Output of a DFT surrogate (not simulated directly)

Q: What does ML-r²SCAN+rVV10 and r²SCAN give for orthorhombic BaGdAgO3 [Cmcm]?
A: The combined IR intensity of all vibrational modes is 3813 km/mol.

Task: estimate the ML-r2SCAN result for cubic Co7Ge [Fm-3m] (remark: probably metallic, and in good metals electrons carry most of the heat).
Answer: amorphous limit of the lattice thermal conductivity 1.28 W/(m K)